Surrogate-model predictions

- hcp Os(0001) grown on hexagonal Pd2Si(11-21): ML-predicted r2SCAN+rVV10 work of separation (WoS) 4.43 J m-2
- rutile RuO2(110) grown on orthorhombic CaAg(010): ML-predicted r2SCAN+rVV10 work of separation (WoS) 2.98 J m-2